Surrogate-model predictions for materials that may not exist (not simulated directly).

ML-r2SCAN+rVV10 run on C11H10MoNO4Pt in P-1 finished: effective hole mass = 13.4 m_e